According to ML-DFT (r2SCAN), Mo3Ni3N in Fd-3m, #227 has a bulk modulus of 286 GPa.
At the ML-r2SCAN+rVV10 level, CsRbNi9Y11 in R3m, #160 shows a bulk modulus of 29.3 GPa.
At the ML-DFT (r2SCAN) level, VCuSb in I4/mmm, #139 shows a bulk modulus of 99 GPa.
At the ML-r2SCAN+rVV10 level, BiSn7O16 in P4mm, #99 shows a bulk modulus of 207 GPa.